Estimates, from a fitted model

For each compound: ML-estimated thermal conductivity [W/(m K)]; ML-estimated formation enthalpy [eV/atom]
RbCu0.04Ag0.96Te: 0.83, -0.69
CuGeSe2: 3.12, -0.31
TlC10NF14 (C2/c, no. 15): 1.19, -1.16
ZnMg2Sn2: 30.1, -0.18
Ru0.1Os0.9O2: 29.8, -1.04
Pd4SnAs3: 15.0, -0.44
LiFeS2: 7.7, -0.92
Ce2C2.325Os0.7: 3.33, -0.48
HfPbSn: 14.1, -0.32
KSbTe2: 0.80, -0.56
Ba2GdAlGeTe7: 0.51, -1.19
PdBr: 8.1, -0.36
Bi2Sb6Sn3: 12.1, -0.06
Mg0.5Ni0.5O: 21.8, -2.17
BaAgSF: 1.30, -2.24
Cs4BaCl6: 0.56, -2.47
CsCdGaSb2: 1.11, -0.36
CuVSO: 2.21, -1.37
Sr4HoAl3O10: 1.55, -3.43
Rb3PS4: 0.85, -1.21
K2AgSbBr6: 0.389, -1.16
MgCr6As4: 2.83, -0.28
NaBiSeO: 0.92, -1.11
Eu3NbO7: 1.49, -3.36